Estimated by a model fitted to DFT

Formula & Symmetry & Case & Theory & Remark & Result \\
\hline
hafnia & No. 29 & interstitial iron ($\mathrm{Fe_{i}}$) diffusion, polar orthorhombic, +3 charge state & ML-predicted r²SCAN & - & migration barrier 2.91 eV \\
α-stannous oxide & - & nitrogen–arsenic complex (NO–AsO) & ML-predicted HSE & shallow levels aren't counted & double acceptor level (−/2−) above E$_v$ 0.43 eV \\
β-gallium(III) oxide & - & aluminum–silver complex (AlGa–AgGa) & ML-estimated HSE & shallow levels aren't counted & donor level (+/0) above E$_v$ 0.66 eV \\
IGZO & No. 10 & rhenium–hafnium complex (ReIn–HfZn), chemically ordered alloy & ML-predicted HSE & - & binding energy E$_b$ ($\mathrm{Hf_{Zn}}^{••}$ + $\mathrm{Re_{In}}^{×}$ -> ($\mathrm{Hf_{Zn}}$–$\mathrm{Re_{In}}$)$^{••}$, energy cost of separating the pair) 0.22 eV \\
ordered Hf$_{0.5}$Zr$_{0.5}$O$_2$ & No. 7 & oxygen–barium complex ($\mathrm{O_{i}}$–$\mathrm{Ba_{Zr}}$), chemically ordered alloy & ML-estimated HSE & - & binding energy E$_b$ (Fermi energy at the conduction band edge, energy cost of separating the pair) 0.37 eV \\
theta-aluminum oxide & - & nickel–chlorine complex ($\mathrm{Ni_{i}}$–$\mathrm{Cl_{O}}$) & surrogate HSE & shallow levels aren't counted & double donor level (2+/+) above E$_v$ 2.96 eV \\
2H-molybdenum disulphide & - & potassium–chlorine complex ($\mathrm{K_{i}}$–$\mathrm{Cl_{i}}$) & ML-predicted HSE & - & binding energy E$_b$ ($\mathrm{Cl_{i}}^{•}$ + $\mathrm{K_{i}}^{•}$ -> ($\mathrm{Cl_{i}}$–$\mathrm{K_{i}}$)$^{••}$, energy cost of separating the pair) -0.13 eV \\
zinc-blende gallium(III) arsenide & No. 216 & gallium–tellurium complex ($\mathrm{Ga_{i}}$–$\mathrm{Te_{As}}$) & ML-estimated HSE & - & binding energy E$_b$ ($\mathrm{Te_{As}}^{•}$ + $\mathrm{Ga_{i}}^{•}$ -> ($\mathrm{Te_{As}}$–$\mathrm{Ga_{i}}$)$^{••}$, energy cost of separating the pair) -0.22 eV \\
germania & No. 136 & interstitial iron ($\mathrm{Fe_{i}}$) diffusion, rutile, +3 charge state & ML-estimated HSE & - & migration barrier 0.93 eV \\
wurtzite zinc(II) oxide & - & manganese–copper complex ($\mathrm{Mn_{i}}$–$\mathrm{Cu_{i}}$) & ML-HSE & - & binding energy E$_b$ (Fermi energy at the conduction band edge, energy cost of separating the pair) 0.55 eV \\
silicon-I & - & pair made of a vanadium interstitial and a carbon interstitial & ML-predicted HSE & - & binding energy E$_b$ (neutral pair from neutral constituents, energy cost of separating the pair) 2.29 eV \\
rhombohedral LaAlO3 & R-3c & Ge on La's site next to interstitial Cr & surrogate HSE & - & binding energy E$_b$ (Fermi energy at the valence band edge, energy cost of separating the pair) 0.69 eV \\
anatase TiO2 & I41/amd & C on Ti's site next to interstitial F & surrogate HSE & shallow levels aren't counted & donor level (+/0) above E$_v$ 0.93 eV \\
rock-salt magnesia & - & nickel–gallium complex ($\mathrm{Ni_{i}}$–$\mathrm{Ga_{Mg}}$) & surrogate HSE & shallow levels aren't counted & triple donor level (3+/2+) above E$_v$ 1.76 eV \\
4H-SiC & P63mc & S on Si's site next to interstitial Be & ML-estimated HSE & - & binding energy E$_b$ (neutral pair from neutral constituents, energy cost of separating the pair) 1.33 eV \\
yttrium aluminum garnet & No. 230 & carbon–vacancy pair moving on the oxygen sublattice, garnet, +2 charge state & ML-predicted HSE & - & migration barrier 1.62 eV \\
wurtzite aluminum nitride & No. 186 & selenium–beryllium complex (SeN–BeAl) & ML-predicted HSE & shallow levels aren't counted & transition level (2+/0) above E$_v$ 0.72 eV \\
zinc-blende SiGe & F-43m & Bi on Ge's site next to interstitial Cr, an ordered alloy & ML-predicted HSE & shallow levels aren't counted & donor level (+/0) above E$_v$ 1.02 eV \\
zircon-type hafnium orthosilicate & - & tantalum–manganese complex (TaHf–MnSi) & estimated HSE & - & binding energy E$_b$ ($\mathrm{Mn_{Si}}$′′ + $\mathrm{Ta_{Hf}}$′ -> ($\mathrm{Mn_{Si}}$–$\mathrm{Ta_{Hf}}$)′′′, energy cost of separating the pair) 0.3 eV \\
C & Fd-3m & Ba migration by the vacancy mechanism, diamond-cubic, on C's site, paired with a vacancy of C, charge +2 & estimated HSE & - & migration barrier 9.2 eV \\
hexagonal gallium(III) nitride & - & sulfur–manganese complex (SN–MnGa) & estimated HSE & - & binding energy E$_b$ ($\mathrm{Mn_{Ga}}^{•}$ + $\mathrm{S_{N}}^{•}$ -> ($\mathrm{Mn_{Ga}}$–$\mathrm{S_{N}}$)$^{••}$, energy cost of separating the pair) -0.12 eV \\
ZnTe & F-43m & Ge migration by the interstitial mechanism, zinc-blende, charge +2 & estimated r²SCAN & - & migration barrier 0.82 eV \\
diamond-cubic germanium & - & zinc–boron complex (ZnGe–BGe) & surrogate HSE & - & binding energy E$_b$ ($\mathrm{B_{Ge}}$′ + $\mathrm{Zn_{Ge}}$′′ -> ($\mathrm{B_{Ge}}$–$\mathrm{Zn_{Ge}}$)′′′, energy cost of separating the pair) -0.6 eV \\
beryllia & No. 186 & iodine–vacancy pair moving on the oxygen sublattice, wurtzite, +1 charge state & ML-r²SCAN & - & migration barrier 5.23 eV \\
zircon-type ZrSiO$_4$ & - & phosphorus–boron complex (PSi–BZr) & estimated HSE & - & binding energy E$_b$ ($\mathrm{B_{Zr}}^{•}$ + $\mathrm{P_{Si}}^{•}$ -> ($\mathrm{B_{Zr}}$–$\mathrm{P_{Si}}$)$^{••}$, energy cost of separating the pair) 0.14 eV \\
hexagonal lanthana & No. 164 & nitrogen–germanium complex ($\mathrm{N_{i}}$–$\mathrm{Ge_{La}}$) & estimated HSE & - & binding energy E$_b$ ($\mathrm{Ge_{La}}$′′′ + $\mathrm{N_{i}}$′ -> ($\mathrm{Ge_{La}}$–$\mathrm{N_{i}}$)′′′′, energy cost of separating the pair) 0.32 eV \\
zinc sulphide & No. 216 & interstitial nitrogen ($\mathrm{N_{i}}$) diffusion, zinc-blende, neutral & ML-predicted HSE & - & migration barrier 1.63 eV \\
cubic BAs & F-43m & Hf on B's site next to Si on B's site & surrogate HSE & shallow levels aren't counted & double donor level (2+/+) below E$_c$ 0.14 eV \\
2H-tungsten disulphide & - & sodium–titanium complex ($\mathrm{Na_{i}}$–$\mathrm{Ti_{W}}$) & surrogate HSE & shallow levels aren't counted & acceptor level (0/−) above E$_v$ 0.21 eV \\
β-silicon nitride & No. 176 & beryllium–silicon complex ($\mathrm{Be_{i}}$–$\mathrm{Si_{N}}$) & estimated HSE & shallow levels aren't counted & transition level (3+/+) above E$_v$ 1.31 eV \\
bixbyite indium(III) oxide & - & vacancy–chlorine complex (VO–ClO) & ML-HSE & - & binding energy E$_b$ (neutral pair from neutral constituents, energy cost of separating the pair) -0.05 eV \\
lithium tantalate & No. 161 & interstitial calcium ($\mathrm{Ca_{i}}$) diffusion, rhombohedral, +2 charge state & estimated r²SCAN & - & migration barrier 2.1 eV \\